| Crystal | Space group | Functional | Result |
|---|---|---|---|
| O$_9$SnTi$_4$ | C2 | ML-DFT-r2SCAN | electronic permittivity 6.06 |
| B$_2$BiCaGaO$_7$ | Cmm2 | ML-DFT-r2SCAN | electronic permittivity 4.03 |
| La2Mn7V5O22 | P21 | ML-HSE06, on the structure from r2SCAN0 | electronic permittivity in HSE06 4.64 |
| AsGaO$_4$ | I-4 | ML-DFT-r2SCAN | electronic permittivity by r2SCAN 2.57 |